Wherever a method is named below, the value is a machine-learned estimate of what it would give, not a calculation or measurement. Some random noise has been added.

According to ML-HSE06, the neutral-pair binding energy for the nearest-neighbour pair of a single Ag atom replacing La and N at a site normally held by O in hexagonal La2O3 equals 0.3 eV.
In the case of an overlayer of Cr(110) on anti-CdI2-type Ta2C(01-12) with 7.4e14 atoms/cm² of F at the buried interface (remark: not checked against measurements), the work of separation (relaxed separated slabs minus the joined interface, per unit area, with the impurity on its preferred side) from ML-r2SCAN is 1.5 J/m².
The ML-r2SCAN data give the bulk-to-interface transfer energy (dopant energy at the best interface site minus that in the semiconductor) for the Ca5Ge3/SiGe(110) heterointerface hosting Au at an interstitial site (remark: an idealized interface) as -2.9 eV.
Result for the nearest-neighbour configuration of the Li_i defect and substitutional F in Ge (Fd-3m), ML-HSE06 level, defect-pair binding energy (all species neutral, positive for attraction): 1.47 eV.
Density functional theory with ML-HSE06 puts the binding energy (drop in energy from two distant neutral defects to one neutral pair) for a complex of the Sb-on-As substitution and a single C atom replacing B at nearest-neighbour separation in BAs (F-43m) at about 0.86 eV.
ML-r2SCAN predicts the segregation energy per dopant atom for Cd on Si(001) with the Sn-on-Si substitution at the interface (remark: an idealized interface) to be -0.63 eV.
The short answer is that the ML-r2SCAN segregation energy (minimum dopant energy over interface sites minus its energy within the semiconductor) for Hf at an interstitial site at the interface between amorphous Y2O3 and Si(001) (remark: an idealized interface; a learned potential made the glass) is -1.3 eV.
In the case of a single Cu interstitial trapped by the PV complex in Si, the attachment energy (one extra neutral interstitial joining a neutral cluster, positive if bound) from ML-HSE06 is about 3.94 eV.
We report the ML-HSE06 pair binding energy (energy of the isolated neutral defects minus that of the neutral pair) for an extra Pt atom between lattice sites in the first coordination shell of the Te-on-O substitution in rutile GeO2 as about 1.02 eV.
We consider a single Fe interstitial as a nearest neighbour of Al occupying one Si site in SiGe, for which the ML-HSE06 pair binding energy (neutral charge states, negative if unbound) is 1.3 eV.
Evaluating the incremental binding energy (separate cluster and interstitial minus the combined complex, all neutral) for a single Zn interstitial held at the Ga2V complex in Ge (Fd-3m) with ML-HSE06 gives about 4.0 eV.
ML-r2SCAN | the In(101)/wurtzite-type ZnO(11-20) interface with H at a dose of 6.0e14 cm^-2 (remark: not checked against measurements) | relaxed separation work (lower of the values for leaving the impurity on the film or on the substrate) | 0.4 J/m2
The entry for a pair of adjacent defects in zinc-blende GaSb comprising B at an interstitial site and Pd substituting for Ga records the ML-HSE06 pair dissociation energy (energy needed to split the neutral pair into isolated neutral defects) as 1.62 eV.
This section concerns the Ca2In/Ge(110) heterointerface hosting an extra Ta atom between lattice sites (remark: an idealized interface), whose interfacial segregation energy in ML-r2SCAN is -1.4 eV.
Here the impurity-modified work of separation for the interface between Au(001) and TaN-ended Ta2N(10-11) (ε-Fe2N structure) containing Al at 0.82 monolayer coverage (remark: not checked against measurements) is given by ML-r2SCAN as 2.08 J/m².
Based on ML-r2SCAN, the segregation energy (best interface site versus semiconductor bulk, negative values favour pile-up) for a single C interstitial sitting between the Re (hcp) film and the Si(110) surface (remark: an idealized interface) is estimated at about -2.4 eV.
In ML-r2SCAN, the separation energy per unit area (after relaxation, impurity kept on the side that minimizes the energy) associated with In(101) bonded to baddeleyite-type ZrO2(001) with 1/2 ML of H in between (remark: not checked against measurements) is 0.4 J/m².
Property: binding energy (energy released when two neutral defects form a neutral pair); system: the Bi-on-Si substitution as a nearest neighbour of the S_N substitutional defect in Si3N4; ML-HSE06 value: about 3.8 eV.
